According to ML-r²SCAN+rVV10, the (131) Br3 Cu2 Na1 surface (Cmcm) (from the bulk band edges) has a VBM depth below vacuum of 5.18 eV.

According to ML-r²SCAN+rVV10, the (100) In3 Ru1 surface (P4<sub>2</sub>/mnm) (from the bulk band edges) has a VBM depth below vacuum of 4.27 eV.

At the ML-r2SCAN level, the (11-20) O8 Sr1 Zn7 surface (P3m1) (from the bulk band edges) shows a VBM depth below vacuum of 5.24 eV.

At the ML-r2SCAN level, the (010) surface of Na2ZnSiSe2Mn2 (Fmm2) (from the bulk band edges) shows a VBM depth below vacuum of 3.70 eV.

According to ML-HSE06, the (210) Mg1 Pu2 Se4 surface (Pnma) (from the bulk band edges) has a VBM depth below vacuum of 5.68 eV.

According to ML-HSE06, the (211) Ba1 O6 Ru2 surface (Fm-3m) (from the bulk band edges) has a VBM depth below vacuum of 6.44 eV.

At the ML-r2SCAN level, the (010) Al1 N2 Y1 surface (Pmc2<sub>1</sub>) (from the bulk band edges) shows a VBM depth below vacuum of 2.88 eV.

According to ML-HSE06, the (10-1) F10 Fe2 Xe1 surface (P-1) (from the bulk band edges) has a VBM depth below vacuum of 10.29 eV.

At the ML-HSE06 level, the (100) O6 Te1 Ti2 surface (P-1) (from the bulk band edges) shows a VBM depth below vacuum of 6.68 eV.

According to ML-HSE06, the (100) neodymium metaphosphate surface (P2<sub>1</sub>/m) (from the bulk band edges) (remark: 4f levels left out) has a VBM depth below vacuum of 9.07 eV.

At the ML-r2SCAN level, the (110) surface of RbNaGeO3 (Pna21) (from the bulk band edges) shows a VBM depth below vacuum of 4.41 eV.

According to ML-r2SCAN, the (1-10) Hf15 O31 Sr1 surface (P1) (from the bulk band edges) has a VBM depth below vacuum of 6.61 eV.